Task: estimate the ML-HSEsol result for monoclinic As3In5Se3 (Cm, no. 8).
Answer: static dielectric constant 12.1

Q: What does ML-r2SCAN+rVV10 give for the (001) surface of Mg5WRh6 (Immm)?
A: The surface energy is 1.97 J/m2.